Approximate values from a learned model for known or invented materials (not calculations)

Calculations on Y3PdPt2ZnNi2 [R-3m, No. 166] with ML-r2SCAN yield a universal elastic anisotropy (AU) of 0.45. Calculations on SrIn2Al2 [I4/mmm, No. 139] with ML-r2SCAN yield a universal elastic anisotropy (AU) of 0.37. Calculations on Y6Co3P6Ru4Rh2 [Amm2, No. 38] with ML-r2SCAN yield a universal elastic anisotropy (AU) of 0.141. Calculations on Ti16Zn4PdAu3N8 [P4/nmm, No. 129] with ML-r2SCAN yield a universal elastic anisotropy (AU) of 0.171. With ML-r2SCAN+U, we obtain for SmMgO3 [P63cm, No. 185] a universal elastic anisotropy (AU) of 0.236. With ML-r2SCAN, we obtain for NiTeSe [P21/c, No. 14] a universal elastic anisotropy (AU) of 0.45. With ML-r2SCAN, we obtain for Y3CoNiPd [C2] a universal elastic anisotropy (AU) of 0.56. With ML-r2SCAN+rVV10, we obtain for Sr6Ca2Sb6Pt5 [Pnnn, No. 48] a universal elastic anisotropy (AU) of 0.257.